Predictions of a model fitted to DFT for known or invented materials.

ML-r²SCAN+U run on monoclinic MnOs₂O₆ (space group P2₁/c) finished: splitting between the top valence band and the next same-spin band = 0.016 eV
ML-r²SCAN shifted to the HSE06 gap run on tetragonal Ca₂LiNa₂F₇ (space group P4̄2₁m) finished: ordinary refractive index at 589 nm = 1.39